| Crystal | Space group | Method | Result |
|---|---|---|---|
| film of BaSiN2(010) (Cmce) on GaP(100) (F-43m), coincidence cell 2 | - | ML-r2SCAN+rVV10 with HSE06 band edges | barrier height for holes going from BaSiN2 to GaP 0.0 eV |
| (115) La3ThO5N surface | P21/m | ML-r²SCAN | E_surf 0.8 J/m^2 |